Estimates, from a fitted model

# ML-estimated Debye temperature [K]; ML-estimated coefficient of thermal conductivity [W/(cm K)]; ML-estimated melting temperature T_m [K]; ML-estimated atomic volume [Å³]; ML-estimated highest zone-center phonon frequency [cm-1]
V3.83Fe1.17Te, 355, 0.068, 1700, 14.7, 326
BaPr2Te4, 175, 0.0093, 1700, 36, 156
YSbS, 294, 0.144, 1800, 24, 276
CAsSe (P4/nmm, no. 129), 148, 0.0476, 460, 25, 1332
Ba0.85Hf0.15Si12Pt4, 324, 0.097, 1500, 16.7, 434
Bi2OsZr6, 257, 0.098, 2000, 22, 218
Al6Co21Sb2, 363, 0.130, 1400, 12.1, 358
Mg2LaSi2, 403, 0.097, 1600, 22, 358